Machine-learning estimates for known or invented materials

LaAlO3/KTa0.25Nb0.75O3 on PbZr0.25Ti0.75O3(001) was studied in an ML model of a dielectric-dependent hybrid + spin-orbit coupling (remark: this method failed a lab check), where its barrier height for electrons going from the first layer to the second layer equals -2.32 eV.
β-Al0.25In0.25Ga1.5O3/β-Al0.75Ga1.25O3 on β-Al1.5In0.5O3(001) was studied in an ML model of a dielectric-dependent hybrid + spin-orbit coupling (remark: this method failed a lab check), where its barrier height for electrons going from the first layer to the second layer equals 0.62 eV.
the interface of LaScO$_3$ with PbTi$_{0.25}$Hf$_{0.75}$O$_3$, (001) orientation, at the in-plane lattice constant of AgTaO$_3$ was studied in an ML model of a dielectric-dependent hybrid + spin-orbit coupling (remark: this method failed a lab check), where its barrier height for electrons going from the first layer to the second layer equals -2.17 eV.
KTaO3/Sr0.5Ca0.5SnO3 on GdScO3(001) was studied in an ML model of a dielectric-dependent hybrid + spin-orbit coupling (remark: this method failed a lab check), where its barrier height for electrons going from the first layer to the second layer equals 0.48 eV.